Estimates, from a fitted model

Columns: ML-estimated work function [electron volts]; ML-estimated Debye temperature [K]; ML-estimated volume per atom [Å³]; ML-estimated bulk modulus [GPa]; ML-estimated thermal conductivity k [W/(m K)]
Sc0.8Zr0.2 | 3.54, 325, 24.5, 61, 15
GeS8Si3 | 5.66, 288, 23.7, 23.7, 3.5
La0.04Ca0.96B6 | 2.89, 834, 10.25, 166, 24
SrTe8O6F4 | 5.21, 199, 20.2, 31.7, 1.2
TiCu3 | 4.56, 354, 12.82, 138, 28
ZrFe4N3 | 4.04, 484, 10.30, 197, 12
Ir3C | 5.51, 343, 12.33, 353, 29
SrAl3.88F0.12 | 3.42, 336, 21.9, 59, 21
Al2S | 4.49, 465, 18.57, 66, 26
SrMgSi0.5Sn0.5 | 2.26, 315, 27.6, 43.2, 1.7
Al1.9MgC0.1 | 3.90, 472, 18.21, 65, 42
Si2Rh (Fm-3m, no. 225) | 4.85, 376, 14.67, 182, 45
ClGe | 4.79, 160, 27.0, 11.7, 1.4
Zn3Hf6Cu | 4.02, 251, 18.99, 112, 13
Al0.8832Ho0.0368O | 4.26, 702, 11.33, 158, 7.3
Bi1.75Sb0.25Te0.59Se2.41 | 5.32, 175, 29.3, 43.8, 0.74
Ti2ZrN4 | 4.27, 720, 10.10, 248, 4.6
La3SrO (Pm-3m) | 2.91, 204, 30.2, 46.5, 19
CdPr2O4 (P4/ncc) | 4.31, 335, 15.58, 115, 2.2
Mn3Se4 | 4.87, 224, 20.8, 38.3, 1.5
LiCaB3O6 | 4.29, 563, 10.01, 68, 2.9
Zr6Ti2Cu4Mo | 3.99, 299, 18.05, 119, 13
NaRb2HS2 | 3.26, 206, 25.8, 18.8, 1.0
Sr4CoPb6 | 3.28, 158, 31.2, 37.5, 2.6